ML estimates for real and hypothetical materials (not calculations).

[ML-r2SCAN] non-crystalline Zn–Mg–O (38.5 at.% Zn, 11.5 at.% Mg and 50 at.% O) (remark: a learned potential made the glass): static dielectric constant = 11.3
[ML-r2SCAN] AgPu₄N₃ (P6₃/mmc, No. 194), neutral V_N center, N-rich limit: defect formation energy = 3.30 eV
[ML-r²SCAN+rVV10 with HSE06 band edges] Au(100) contact to 1L-GeSe (remark: this method failed a lab check): electron barrier = 1.00 eV
[ML-r²SCAN+rVV10] amorphous Ga17Se68Te15 (remark: a learned potential made the glass): Young's modulus = 19.3 GPa
[an ML model of the study of a defect (r²SCAN, against HSE06's band edges)] BeCdGe₂As₄ (I4̄, No. 82), Hᵢ center (remark: further charges may be stable): defect's formation energy in mid-gap, under the growth that favours it = 1.79 eV
[ML-r²SCAN with hybrid band edges] Si₀.₅Ti₀.₅O₁.₅N₀.₁₇/4H-SiC gate stack (remark: a learned potential made the glass; this method failed a lab check): electron barrier = 0.48 eV
[ML-r2SCAN] Ta₄NbRu(103) surface (P4/mmm, No. 123): work function = 4.59 eV
[ML-HSE06 with spin–orbit coupling] AlGaSb (Al content 12.5%)/InAsP (P content 81.25%) heterojunction (substrate: GaSb(110)) (remark: this method failed a lab check): hole barrier from the first layer into the second = 0.75 eV
[ML-r²SCAN+rVV10] Ta₂Bi₂O (P1̄, No. 2): energy of formation = -0.80 eV/atom
[ML-HSE06 with spin–orbit coupling] InGaP (In content 50%)/AlGaAs (Al content 18.75%) heterojunction (substrate: GaAs(001)) (remark: this method failed a lab check): electron barrier from the first layer into the second = -0.04 eV
[ML-r2SCAN] Zr₇Co₂Pt₂(110) surface (Imm2, No. 44): surface energy = 1.75 J/m2
[ML-GW (G₀W₀@r²SCAN)] Cs₂SnAs₂ (Ibam, No. 72): estimated band gap = 2.15 eV